# Output of a DFT surrogate for known or invented materials

Crystal & Symmetry & Case & Method & Remark & Result \\
\hline
Ca2Ge2Sb7Te6As & I-42d & - & ML-r²SCAN & - & electron band mass 0.20 m_0 \\
In0.8Ga0.2O1.5 on an InGaSb2 substrate & - & - & ML-r²SCAN with hybrid band edges & a learned potential made the glass; this method failed a lab check & ΔE_c (insulator relative to the semiconductor) -0.1 eV \\
Rh4MoGa6Y4 & P-1 & - & ML-r²SCAN & - & intraband plasma frequency 2.5 eV \\
ScSi2B3P6 & P-1 & temperature: 300 & ML-r²SCAN+rVV10 & - & isotropic average of the lattice thermal conductivity tensor at 300 K without isotopic disorder (phonon Boltzmann equation, r2SCAN meta-GGA) 24 W/m·K \\
Cd4Cs5As2Te2Br3 & P4/mmm & - & ML-r²SCAN+rVV10 & - & incompressibility 22 GPa \\
Co3MoTa3 & Cmmm & - & ML-r²SCAN & - & r2SCAN plasma frequency 2.9 eV \\
NaTcO4 (sodium pertechnetate) & P-3m1 & (0001) face & an ML model of the study of adsorption in HSE06+D4 (starting from r²SCAN's structures) & - & HSE06+D4 adsorption energy of sulfur 1.8 eV \\
La2O3 (lanthanum oxide) & C2/m & temperature: 300 & ML-r²SCAN & - & isotropic average of the lattice thermal conductivity tensor at 300 K without isotopic disorder (phonon Boltzmann equation, r2SCAN meta-GGA) 2.4 W/m·K \\
Rb3GeS3 & C2/m & Ge-on-Rb antisite, in the growth regime where the defect forms most readily & ML-r²SCAN with HSE06 band edges & further charges may be stable & defect formation energy with E_F halfway between the VBM and CBM 1.4 eV \\
CrMn3Ti14Sb8 & Pmna & - & ML-r²SCAN & - & heat of formation -0.5 eV atom⁻¹ \\
Zr3Au in contact with ZnO(000-1) & - & - & ML-r²SCAN with HSE06 band edges & this method failed a lab check & Schottky barrier height for electrons -0.1 eV \\
CaSr2P4 & Fdd2 & calcium–strontium anti-site defect pair, charge: 0 & ML-r²SCAN+rVV10 & - & defect formation energy E_form of a closely spaced antisite pair 0.1 eV \\